# Properties predicted by machine learning (not calculations)

With ML-r²SCAN+rVV10, we obtain for the (101) surface plane of Cu$_4$MgP$_3$ (P4/mmm) an electron work function of 4.2 eV.
Calculations on a film of YGa$_6$ on AlGaN$_2$ (000$\bar{1}$) with ML-r²SCAN with HSE06 band edges (remark: this method failed a lab check) yield a Schottky barrier height for electrons of 1.8 eV.